Rough figures, taken from calculations and perturbed at random

Crystal & Symmetry & Case & Theory & Remark & Result \\
\hline
4H-SiC & P63mc & As on Si's site next to Be on Si's site & approximate HSE06 & - & binding energy of the complex (Fermi energy at the valence band edge, energy released on pairing) 0.18 eV \\
α-Al2O3 & #167 & Si_Al-Ge_Al & approximate HSE06 & - & binding energy of the complex ((Ge_Al-Si_Al) (q = +2) from Ge_Al (q = +1) + Si_Al (q = +1), energy released on pairing) -0.85 eV \\
monoclinic HfO2 & - & Mg_Hf-La_Hf & approximate HSE06 & the host may rearrange around La_Hf–Mg_Hf(+2); the host may rearrange around La_Hf(+1); the host may rearrange around Mg_Hf(+1) & binding energy of the complex ((La_Hf-Mg_Hf) (q = +2) from La_Hf (q = +1) + Mg_Hf (q = +1), energy released on pairing) 0.37 eV \\
beta-Ga2O3 & C2/m & Al on Ga's site next to Zn on Ga's site & approximate HSE06 & - & binding energy of the complex (Fermi level at the host's own trapped hole's level, energy released on pairing) -0.22 eV \\
zircon-type HfSiO4 & - & Vac_Si-Vac_O & approximate HSE06 & v_O–v_Si can rearrange into a lower defect; v_Si(0) can rearrange into a lower defect; v_Si can rearrange into a lower defect & binding energy of the complex (neutral defects, energy released on pairing) 5.81 eV \\
alpha-quartz GeO2 & #152 & Si_Ge-F_O & approximate HSE06 & - & binding energy of the complex (neutral defects, energy released on pairing) -0.21 eV \\
bixbyite Y2O3 & - & Vac_O-Si_Y & approximate HSE06 & - & binding energy of the complex (Fermi energy at mid-gap, energy released on pairing) 0.49 eV \\
alpha-quartz SiO2 & P3221 & C on Si's site next to F on O's site & approximate HSE06 & - & binding energy of the complex (Fermi energy at mid-gap, energy released on pairing) 2.09 eV \\
bixbyite In2O3 & - & Vac_O-Ti_In & approximate HSE06 & - & binding energy of the complex ((Ti_In-Vac_O) (q = +1) from Ti_In (q = +1) + Vac_O (q = +1) + e⁻, energy released on pairing) -0.45 eV \\
h-BN & P63/mmc & B on N's site next to C on N's site & approximate HSE06 & - & binding energy of the complex (neutral defects, energy released on pairing) 0.45 eV \\
zinc-blende GaAs & #216 & Te_As-N_As & approximate HSE06 & - & binding energy of the complex (Fermi energy at mid-gap, energy released on pairing) -0.02 eV \\
2H-MoS2 & - & H_i-Re_Mo & approximate HSE06 & the donor level of Re_Mo is probably too deep & binding energy of the complex (neutral defects, energy released on pairing) 0.68 eV \\